Estimated by a model fitted to DFT

With ML-estimated HSE06, we obtain for La on Zn's site next to Te on O's site in wurtzite ZnO (space group P63mc) a binding energy evaluated at the conduction band's bottom of 0.08 eV. With ML-predicted HSE06, we obtain for Li on Ga's site next to Sn on Ga's site in wurtzite GaN (space group P63mc) an energy released by the reaction Li_Ga(-1) + Sn_Ga(+1) → Li_Ga–Sn_Ga(0) of 0.63 eV. Calculations on the 1NN complex of Mn at an interstitial site with substitutional Ta on the Zr site in monoclinic ZrO2 with ML-HSE06 yield an energy lowering upon pairing, Ta_Zr(+1) + Mn_i(+4) → Ta_Zr–Mn_i(+5) of -0.58 eV. Calculations on Ag on Si's site next to B on Si's site in α-quartz SiO2 with surrogate HSE06 yield a complex binding energy with E_F at the valence band's top of 1.11 eV. With ML-estimated HSE06, we obtain for Cl on Te's site next to Ti on Cd's site in zinc-blende CdTe a binding energy when E_F lies at the valence band's top of -0.65 eV. Calculations on Ge on Si's site next to interstitial vanadium (V, which isn't a vacancy) in diamond cubic Si (space group Fd-3m) with estimated HSE06 hybrid DFT yield a binding energy of the complex (> 0 is attractive) for n-type limit, E_F = E_c of 0.03 eV. Calculations on a Cu_i interstitial beside an extra, interstitial Cu atom in monoclinic HfO2 with ML-estimated HSE06 yield a binding energy evaluated at the conduction band's bottom of 0.46 eV. With estimated HSE06, we obtain for the Si_Ge-Zn_Ge pair in diamond-cubic Ge (space group Fd-3m) a binding energy (positive if they attract) (between neutral defects) of -0.05 eV. Calculations on B at an Al site paired with a Ti atom occupying an Al site in α-Al2O3 with ML-predicted HSE06 yield a pair binding energy for a Fermi level at mid-gap of 0.43 eV. With ML-predicted HSE06, we obtain for Na on the Y sublattice as a nearest neighbour of Cu substituting for Y in bixbyite Y2O3 a complex binding energy, Cu_Y(-1) + Na_Y(-2) → Cu_Y–Na_Y(-3) of -0.07 eV. With ML-HSE06, we obtain for the Na_La-Zr_La pair in A-La2O3 an energy gain upon Na_La(-2) + Zr_La(0) → Na_La–Zr_La(-2) of 0.3 eV. With estimated HSE06, we obtain for a complex of a vanadium interstitial and Sc substituting for Si in 4H-SiC a pair binding energy (energy cost of separating the pair) for EF at midgap of 1.5 eV. With estimated HSE06, we obtain for the nearest-neighbour pair of the Si-on-Be substitution and one Ni atom in an interstitial position in wurtzite BeO a charge-neutral pair binding energy of 1.47 eV. Calculations on the Be-on-Zr substitution adjacent to a single Ti atom replacing Zr in Hf0.5Zr0.5O2 in hafnia's polar orthorhombic form, with Hf and Zr in alternate (001) planes with estimated HSE06 yield a binding energy with the Fermi level at mid-gap of 0.29 eV. Calculations on Be on the B sublattice paired with substitutional W on the B site at nearest-neighbour distance in h-BN with ML-HSE06 yield a charge-neutral pair binding energy of 4.32 eV. With surrogate HSE06, we obtain for a complex of one Cl atom in an interstitial position and substitutional N on the As site at nearest-neighbour separation in zinc-blende GaAs a pair binding energy for a Fermi level at the conduction band's bottom of 0.65 eV.